Values estimated by a neural network for materials that may not exist

ML-r2SCAN+rVV10 run on glassy Te36Sb29As24S11 (remark: a learned potential made the glass) finished: Young's modulus = 22.0 GPa
ML-r2SCAN with hybrid band edges run on amorphous Si0.8Tb0.2O1.38N0.35 on GaN (remark: a learned potential made the glass; this method failed a lab check; 4f levels left out) finished: electron barrier = 3.10 eV
ML-r2SCAN+rVV10 with HSE06 band edges run on WSSe monolayer (Se side down) in contact with Cu(100) (remark: this method failed a lab check) finished: electron barrier = 0.86 eV
ML-r²SCAN run on glassy Y2O3-TiO2-SiO2 (molar ratio 41.8:49.6:8.5) (remark: a learned potential made the glass) finished: formation energy = -3.39 eV/atom
an ML model of the study of adsorption in HSE06+D4 (starting from r2SCAN's structures) run on ZnGaAsO (11-20) in R3m, #160 finished: adsorption energy of O by HSE06+D4 = 1.17 eV
ML-HSE run on Ag2HfSiO5 in P4/nmm, #129, Sr on the Ag site (remark: further charges may be stable) finished: transition level above valence band (0/-1) = 2.86 eV
ML-HSE run on BaMg2Bi3O9 in P-3m1, #164 finished: predicted band gap = 0.00 eV
ML-r2SCAN+rVV10 run on Cu2ZnSiTe4(001)/AgAlSe2(103) stack (remark: this method failed a lab check) finished: work of separation = 0.56 J/m²
ML-r2SCAN+rVV10 run on TlSrSeBr in R3m finished: bulk modulus = 26.4 GPa
ML-HSE run on HgZn3Se4 in P-43m, #215, Se on the Hg site (remark: further charges may be stable) finished: transition level above valence band (+1/0) = 0.41 eV
ML-r2SCAN+rVV10 run on Ti2N(110)/RuAl(110) interface (remark: this method failed a lab check) finished: work of separation = 3.69 J/m²
ML-r²SCAN run on Ca2FeSi5IrPd3 in Ibam, #72 finished: shear modulus = 58 GPa
ML-optB86b-vdW run on RbAg5CaTe4 in C2/c, #15 finished: predicted band gap = 0.30 eV
ML-r2SCAN+rVV10 with HSE06 band edges run on AlN(10-10)/LuTaO4(11-1) heterojunction finished: valence offset (film less substrate) = 1.46 eV
ML-r²SCAN run on GeSi15 in P-1, #2, at 300 K finished: isotopically pure lattice thermal conductivity = 49 W/(m K)
ML-r²SCAN run on K5Mn4Al15Ga6Ru20 in P1, #1 finished: formation energy = -0.39 eV/atom
ML-r²SCAN run on BaCrNiTe2O10 in P-1, #2 (remark: without LO-TO splitting) finished: highest zone-center phonon frequency = 753 cm-1
ML-r²SCAN run on HfNF in P21/c finished: mean lattice thermal conductivity with one isotope of each element at 300 K by the Boltzmann equation in r2SCAN = 6.1 W/(m K)
ML-HSE run on Ca2BiNbO6 in Cmc2_1, #36, Bi on the Ca site (remark: further charges may be stable) finished: transition level above valence band (+1/0) = 3.39 eV
ML-r2SCAN+rVV10 run on Ta2C(0001)/RuAl(110) interface (remark: this method failed a lab check) finished: work of separation = 5.36 J/m²
ML-r2SCAN+rVV10 run on CaGe3Te4 in Pmn2_1, #31 finished: mean electron effective mass = 0.29 m_e
ML-r²SCAN run on glassy ZnO-TiO2-WO3 (molar ratio 72:18:10) (remark: a learned potential made the glass) finished: static dielectric constant = 16.7
ML-r2SCAN+rVV10 run on K3TaTlIn2Cl10 in P1, #1 finished: mean electron effective mass = 7.1 m_e
ML-r2SCAN+D3 run on glassy Se67As27Ga6 (remark: a learned potential made the glass) finished: formation energy = -0.08 eV/atom